Surrogate-model predictions

beta-Ga2O3 in C2/m, Li_Ga-Na_Ga pair / estimated HSE06 (remark: shallow levels aren't counted) / distance of the +1/0 level below the conduction band: 3.3 eV
monoclinic HfO2 in P21/c, nearest-neighbour configuration of substitutional Mg on the Hf site and the Ag-on-Hf substitution / surrogate HSE06 (remark: shallow levels aren't counted) / -4/-5 thermodynamic level below the CBM: 2.98 eV
hexagonal La2O3 in P-3m1, C-on-La substitution and the O vacancy on neighbouring sites / surrogate HSE06 (remark: shallow levels aren't counted) / E_C − ε(+5/+4): 5.14 eV
wurtzite ZnO, Cl atom occupying an O site next to interstitial N / ML-HSE06 (remark: shallow levels aren't counted) / transition level below conduction band (+1/0): 1.64 eV